Estimated by a model fitted to DFT

Fm$\bar{3}$m TaC(100)/P4/mbm Nb$_{3}$Si$_{2}$(100); estimated r2SCAN+rVV10; work of separation: 3.12 J/m²
R$\bar{3}$m RbPrSe$_{2}$(10$\bar{1}$4)/R$\bar{3}$c NdAlO$_{3}$(10$\bar{1}$4); estimated r2SCAN+rVV10; work of separation: 0.79 J/m²
Fm-3m ThSe(100) on R-3m RbHoS2(0001); estimated r2SCAN+rVV10 (remark: this method failed a lab check: work of separation); work of separation: 0.15 J/m²
Fm$\bar{3}$m Cs$_{2}$TeCl$_{6}$(100)/F$\bar{4}$3m BN(100); estimated r2SCAN+rVV10; work of separation: 0.33 J/m²